{"formula": "CdCO3", "sg": "P321", "xc": "ML-r2SCAN", "remark": "without LO-TO splitting", "highest zone-center phonon frequency [cm-1]": 1449}
{"formula": "Ce2TeF4", "sg": "R-3m", "xc": "ML-r²SCAN+U", "remark": "without LO-TO splitting", "highest zone-center phonon frequency [cm-1]": 342}